These calculated values have been blurred a little, so none is exact

Formula  Space group  System  Theory  Remark  Result
wurtzite ZnO  -  Ge hopping between interstitial positions, 4+ charge state  approximate hybrid DFT (HSE06)  In r2SCAN a form with the displaced host atom further from the guest, or the host further rearranged, lies up to 0.5 eV below the lowest compact form  migration barrier (within the (0 0 1) plane) 1.85 eV
diamond cubic Si  Fd3̄m, no. 227  substitutional Ge adjacent to substitutional Zn  approximate hybrid DFT (HSE06)  -  binding energy (positive if they attract) (Ge_Si(0) + Zn_Si(-1) → Ge_Si–Zn_Si(-1)) -0.09 eV
TiSi2  Fddd  B migration by the vacancy mechanism, C54, on Si's site, paired with a vacancy of Si  approximate DFT (r2SCAN)  -  migration barrier (along [1 1 0]) 1.39 eV
ZrSiO₄  I4₁/amd, no. 141  vacancy on the O sublattice adjacent to H at an interstitial site  approximate hybrid DFT (HSE06)  -  transition level below conduction band (-2/-3) 0.1 eV
monoclinic HfO₂  P2₁/c, no. 14  Ca replacing Hf adjacent to Si replacing Hf  approximate hybrid DFT (HSE06)  -  binding energy (positive if they attract) (Fermi level at mid-gap) 0.87 eV
monoclinic ZrO2  P21/c  C on O's site next to Sc on Zr's site  approximate hybrid DFT (HSE06)  C_O–Sc_Zr(+3) has rearranged away from the named sites  binding energy (positive if they attract) (Fermi level at mid-gap) 1.25 eV
wurtzite AlN  P63mc  Be on Al's site next to a vacancy of Al  approximate hybrid DFT (HSE06)  Be_Al–v_Al(-4) may not be converged; Be_Al–v_Al can rearrange into a lower defect; v_Al can rearrange into a lower defect  binding energy (positive if they attract) (Fermi level at the conduction band's bottom) -1.38 eV
β-Si₃N₄  -  Sb hopping between interstitial positions, 1+ charge state  approximate DFT (r2SCAN)  -  migration barrier (along [0 0 1]) 0.21 eV
bulk 2H-MoS₂  -  Au hopping between interstitial positions, 1+ charge state  approximate DFT (r2SCAN)  r2SCAN's barrier changed by -0.11 eV from the smaller supercell to the larger, so it may not be converged in the cell's size  migration barrier (within the (0 0 1) plane) 0.59 eV
4H-SiC  -  O replacing C adjacent to a vacancy on the Si sublattice  approximate hybrid DFT (HSE06)  -  transition level above valence band (-1/-2) 2.08 eV
rutile GeO₂  -  N replacing O adjacent to H at an interstitial site  approximate hybrid DFT (HSE06)  N_O–H_i(+6) can rearrange into a lower defect; N_O–H_i(+6) may not be converged; the host may rearrange around N_O–H_i(+6); N_O(+5) can rearrange into a lower defect; N_O(+5) may not be converged; the host may rearrange around N_O(+5)  binding energy (positive if they attract) (N_O(+5) + H_i(+1) → N_O–H_i(+6)) -1.34 eV
cubic ZnS  -  Ag replacing Zn adjacent to H at an interstitial site  approximate hybrid DFT (HSE06)  -  binding energy (positive if they attract) (Ag_Zn(-1) + H_i(+1) → Ag_Zn–H_i(0)) 1.19 eV
zinc-blende InP  -  Ag hopping between interstitial positions, 1+ charge state  approximate hybrid DFT (HSE06)  -  migration barrier (in all three dimensions) 0.4 eV
quartz (SiO₂)  P3₂21, no. 154  N replacing O adjacent to a vacancy on the O sublattice  approximate hybrid DFT (HSE06)  N_O–v_O(0) has rearranged away from the named sites  binding energy (positive if they attract) (between neutral defects) 1.95 eV
wurtzite GaN  -  Fe replacing Ga adjacent to O replacing N  approximate hybrid DFT (HSE06)  -  binding energy (positive if they attract) (Fe_Ga(0) + O_N(+1) → Fe_Ga–O_N(+1)) -0.03 eV
β-Ga₂O₃  -  Br hopping between interstitial positions, 1- charge state  approximate hybrid DFT (HSE06)  In r2SCAN a form with the displaced host atom further from the guest, or the host further rearranged, lies up to 0.2 eV below the lowest compact form  migration barrier (along [0 1 0]) 0.55 eV